These calculated values have been blurred a little, so none is exact.

Modelling Sc substituting for Al or In at the In0.5Al0.5As/InP(001) interface (1.43×10¹⁴ atoms/cm²) with approximate r²SCAN, one finds that the E(In site, bulk InP) − E(main interface site) is 0.0 eV.
The approximate HSE data give the relative energy when substituting for Si in the bulk-like region of Si (main interface site = 0) for beryllium occupying the silicon site at the interface of GaP grown on (001)-oriented silicon (1.69×10¹⁴ atoms/cm²) as about 1.2 eV.
The energy at the Si site in the second atomic layer of Si0.5Ge0.5 relative to the main interface site that approximate r²SCAN assigns to the Si0.5Ge0.5/Si(111) heterojunction with Tl on an interfacial Ge or Si site (1.95×10¹⁴ atoms/cm²) (remark: the alloy is an ordered stand-in) is -0.05 eV.
Property: E(Si site, 3rd atomic layer of Si) − E(main interface site); system: the Si0.5Ge0.5/Si(110) heterojunction with Se on an interfacial Ge or Si site (1.19×10¹⁴ atoms/cm²) (remark: the alloy is an ordered stand-in); approximate r²SCAN value: 0.05 eV.
For a system consisting of O as an interstitial at the interface of Si0.5Ge0.5 on Si(001) (1.69×10¹⁴ per cm²) (remark: the alloy is an ordered stand-in), the approximate r²SCAN energy of an interstitial at the interface relative to the main interface site is about 0.03 eV.
The approximate r²SCAN functional places the relative energy when substituting for Ge in the bulk-like region of Ge (main interface site = 0) for P_Ge or P_Si at the Ge/Si0.25Ge0.75(001) heterointerface (1.59×10¹⁴ atoms/cm²) (remark: the alloy is an ordered stand-in) at 0.14 eV.
The table lists the approximate r²SCAN energy at the N site in the second atomic layer of GaN relative to the main interface site for the In0.25Ga0.75N/GaN(0001) heterojunction with an interfacial O_N defect (2.85×10¹⁴ atoms/cm²) as about 0.26 eV.
Within the approximate r²SCAN approximation, the E(Ge site, bulk Si0.25Ge0.75) − E(main interface site) for C_Ge or C_Si at the Ge/Si0.25Ge0.75(001) heterointerface (1.59×10¹⁴ atoms/cm²) (remark: the alloy is an ordered stand-in) takes the value about 0.05 eV.
Turning to the Si0.75Ge0.25/Si(110) heterojunction with N on an interfacial Ge or Si site (1.19×10¹⁴ atoms/cm²) (remark: another sort of site lies lower; the alloy is an ordered stand-in), the approximate r²SCAN energy of an interstitial at the interface relative to the main interface site amounts to -0.2 eV.
Approximate r²SCAN | aluminum occupying the germanium site at the interface of GaAs grown on (001)-oriented germanium (1.55×10¹⁴ atoms/cm²) | E(Ge site, 3rd atomic layer of Ge) − E(main interface site) | about 0.75 eV
Property: E(Si site, 3rd atomic layer of Si) − E(main interface site); system: substitutional C on Ge or Si sites at the Ge/Si(001) interface (1.69×10¹⁴ atoms/cm²); approximate HSE value: 0.1 eV.
The energy of the As-site substitutional defect in the fourth atomic layer on the GaAs side, relative to the primary interface site obtained with approximate r²SCAN for the Al0.25Ga0.75As/GaAs(001) heterojunction with an interfacial P_As defect (1.56×10¹⁴ atoms/cm²) is 0.01 eV.
Evaluating the energy at the substitutional site in the second Ge atomic layer relative to the main interface site for substitutional In on Ge or Si sites at the Ge/Si(001) interface (1.69×10¹⁴ atoms/cm²) with approximate HSE gives 0.0 eV.
Note on Ge substituting for Ga or In at the In0.25Ga0.75As/GaAs(001) interface (1.56×10¹⁴ atoms/cm²): energy on the Ga site in the first atomic layer of GaAs relative to the main interface site with approximate HSE is about 0.05 eV.
